## ZnPtF6 (01-12) [R-3] on top of In4Sn3O12 (001) [P-1]
ML-r2SCAN+rVV10 results
shortest distance across: 1.9 Å